Estimates, from a fitted model

# ML-estimated heat of formation [eV/atom]; ML-estimated thermal conductivity k [W/m·K]; ML-estimated nanoindentation hardness [gigapascals]; ML-estimated melting point [K]; ML-estimated bulk modulus K [GPa]
Ti0.98Hf0.02H1.5 (Fm-3m) -0.45, 20.0, 6.8, 1400, 135
Li₀.₄W₀.₅Mo₀.₅S₃ -0.70, 3.62, 2.4, 1000, 26.5
Ti₃Hf₅Y₂O₁₉ -3.67, 1.68, 11, 2200, 168
In₂Te₂Se -0.49, 0.90, 1.4, 1000, 26.8
TmMoO4 -2.90, 4.23, 8, 1900, 163
WTiO₅ -2.60, 3.05, 6.0, 1500, 69
As₂Cd₃FeP -0.20, 1.51, 3.0, 1000, 61
AgO₂ 0.08, 13.6, 4.1, 880, 79
Al₃Na₃CsH₁₃ -0.25, 2.28, 1.5, 540, 15.4
Al3Ce5 -0.39, 2.94, 2.2, 1100, 42.4
NNa₄AlS₂O₈ -2.03, 1.58, 2.7, 1000, 48.8
AlNdO₄ -3.15, 4.25, 11, 1900, 170
Ga2Pd -0.51, 54, 3.3, 980, 112
ErOF -4.23, 5.3, 6.0, 2400, 145
Mg3Zn2O8 -1.96, 5.1, 8, 1500, 148
Al₂Se₃O₂₁H₁₈ -1.28, 1.53, 1.6, 530, 27.7
GdCoO₂.₈₆₈N₀.₁ -2.58, 3.01, 8, 1800, 162
EuK₄O₃ -1.84, 2.17, 1.5, 1200, 35.4
Sc3Pd4 -0.93, 21.4, 4.1, 1600, 129
SmGe₃Rh -0.73, 17.6, 3.2, 1500, 103
AlAg₃F₆ -2.23, 1.02, 2.7, 890, 67
TlRb₃Br₆ -1.46, 0.405, 0.45, 670, 12.5
HoTeF -2.82, 2.84, 3.7, 1700, 57
Li₃O₄ -1.37, 3.19, 2.8, 850, 54
CaGeW₃O₁₂ -2.35, 1.87, 6.6, 1300, 92
H23C6 -0.15, 6.8, 0.9, 100, 3.89
Co₂LuO₄ -2.24, 5.8, 11, 2100, 187
TiV2K6O10 (P21) -2.49, 1.27, 2.9, 1200, 40.1
Nd₂LaS₃F₃ -3.28, 2.04, 4.1, 1800, 98
Nb₂Sc -0.03, 17.4, 2.7, 1900, 117
LiLu3 -0.05, 16.4, 1.1, 1200, 40.2